Estimates, from a fitted model

Columns: ML-estimated work function [eV]; ML-estimated enthalpy of formation from the elements [eV/atom]; ML-estimated Debye temperature [K]
Cd7K4Sb6Te18: 4.74, -0.43, 138
Gd2P7Ru12: 4.45, -0.73, 375
PbBi1.4Sb0.6Te4: 5.11, -0.22, 158
SnF5CI3N2: 5.36, -1.00, 132
La0.33Sr0.67B6: 2.56, -0.46, 831
La0.75Hf0.25B6: 2.99, -0.49, 723
ZnY2O4: 4.29, -3.32, 463
YSSe2F6: 5.43, -2.38, 197